Surrogate-model predictions

When trigonal Ta₂C(011̄1) on a 3C-Ag(111) substrate is calculated with surrogate r²SCAN+rVV10, the work of separation is 2.4 J/m².

We ran surrogate r²SCAN+rVV10 on Pm-3m CoGa(110) on R-3m LaCuO2(01-12) (remark: this method failed a lab check: work of separation) and found that its work of separation is 1 J/m².

When Nowotny–Juza LiZnP(110) on a cubic SrF₂(110) substrate is calculated with surrogate r²SCAN+rVV10, the work of separation is 1 J/m².

When Pm-3m SrTl(111) on P63/mmc AuSn(0001) is calculated with surrogate r²SCAN+rVV10, the work of separation is 2.2 J/m².

When hexagonal AlB₂(0001) on a columbite-type CaNb₂O₆(010) substrate is calculated with surrogate r²SCAN+rVV10 (remark: this method failed a lab check: work of separation), the work of separation is 1.3 J/m².

When MgCu2-type NdPt₂(110) on a tetragonal Zr₃Si(110) substrate is calculated with surrogate r²SCAN+rVV10, the work of separation is 4 J/m².

When body-centered cubic Mo(100) on a body-centered cubic Nb(100) substrate is calculated with surrogate r²SCAN+rVV10, the work of separation is 5.3 J/m².

When Pm-3m TiIr3(110) on Fm-3m NaCl(100) is calculated with surrogate r²SCAN+rVV10 (remark: this method failed a lab check: work of separation), the work of separation is 0.6 J/m².

We ran surrogate r²SCAN+rVV10 on hexagonal InGaO₃(101̄0) on a trigonal Nd₂O₂S(0001) substrate and found that its work of separation is 1.2 J/m².

When orthorhombic RuP₂(010) on a SiO₂(101) (I4̄2d) substrate is calculated with surrogate r²SCAN+rVV10, the work of separation is 1.8 J/m².

When cubic CoAl(110) on an ilmenite-type CaSnO₃(101̄4) substrate is calculated with surrogate r²SCAN+rVV10 (remark: this method failed a lab check: work of separation), the work of separation is 1.9 J/m².

We ran surrogate r²SCAN+rVV10 on NiAl(110) deposited on BeAl₂O₄(101) (olivine type) (remark: this method failed a lab check: a work of adhesion's change between two substrates) and found that its work of separation is 1.1 J/m².

We ran surrogate r²SCAN+rVV10 on cubic ThO₂(110) on an α-SrTa₂O₆(100) substrate and found that its work of separation is 1.5 J/m².

When cubic YB₁₂(100) on a hexagonal GaN(101̄0) substrate is calculated with surrogate r²SCAN+rVV10 (remark: this method failed a lab check: work of separation), the work of separation is 2.9 J/m².

When CuAu(101) deposited on HfO₂(001) (baddeleyite structure) is calculated with surrogate r²SCAN+rVV10 (remark: this method failed a lab check: a work of adhesion's change between two substrates), the work of separation is 1 J/m².

When hexagonal Hf(101̄0) on a cubic NaF(100) substrate is calculated with surrogate r²SCAN+rVV10 (remark: this method failed a lab check: work of separation), the work of separation is 1.2 J/m².